# Predictions of a model fitted to DFT for known or invented materials (not calculations)

According to ML-HSE06, a ZnAs2(101) slab (Pnnm, #58) (from the bulk band edges) has an ionization potential (IP) of 4.9 eV.
At the ML-r²SCAN+rVV10 level, a Tl(0001) coating on Ti2N(110) (anti-rutile structure) (remark: this method failed a lab check) shows a work of separation W_sep of 2.1 J/m².
According to ML-r²SCAN+rVV10, the neutral tellurium vacancy in AgInTe2 (R3m, #160) (tellurium chemical potential at its upper limit) has an energy of formation of 1.4 eV.
According to ML-r2SCAN, Hf3Fe8Pt (P3m1, #156) has a formation energy of -0.3 eV/atom.
According to ML-r2SCAN, Sr2In2B6W2Au (P4/mmm, #123) has a formation energy of -0.3 eV/atom.
According to ML-r²SCAN+rVV10, Ti2N(110) deposited on Tl2O(0001) (remark: this method failed a lab check) has a work of separation W_sep of 2.0 J/m².
At the ML-r2SCAN level, amorphous Ta-Al-Ca-O-N (cation ratio Ta:Al:Ca = 54:26:20, N/(N+O) = 0.32) (remark: a learned potential made the glass) shows a static relative permittivity εr of 17.
According to ML-r²SCAN+rVV10 with HSE06 band edges, NaAlS2(110) [I-42d] covered by BaAgP(10-12) has a valence band offset ΔEv (positive if lower in NaAlS2) of 2.7 eV.
According to ML-r²SCAN with hybrid band edges, an a-Al0.9Pr0.1O1.5/1L MoSe2 stack (remark: a learned potential made the glass; this method failed a lab check; 4f levels left out) has a conduction band offset ΔEc (positive if lower in MoSe2) of 2.0 eV.
At the ML-RPBE level, a TiMnC2(10-14) slab (R-3m, #166) shows a ΔE_O (RPBE) of 0.3 eV.
At the ML-r2SCAN level, a CsIr2P2(110) slab (I4/mmm, #139) shows a surface energy σ of 0.7 J/m².
At the ML-r²SCAN+rVV10 with HSE06 band edges level, a hexagonal Co(0001)/MgF2(110) Schottky contact (remark: this method failed a lab check) shows an electron barrier height of 3.0 eV.
At the ML-r²SCAN+rVV10 level, CsAgBiCl5 (C2/c) shows an estimated E_gap of 2.7 eV.
According to ML-r2SCAN, TaFe4B2 (Cmmm, #65) has a modulus of rigidity of 118 GPa.
According to ML-r2SCAN, CoRhSi (Pnma, #62) has a bulk modulus of 222 GPa.
According to ML-r²SCAN, averaged at 300 K, over all directions, Mg5Sn2Sb2As3P (Pmm2) has a direction-averaged hole mass of 0.3 m0.